{"formula": "cubic Ba3SnO", "sg": "Pm-3m", "xc": "ML-r2SCAN+rVV10", "direction-averaged coefficient of linear thermal expansion (CLTE) at room temperature [ppm/°C]": 15}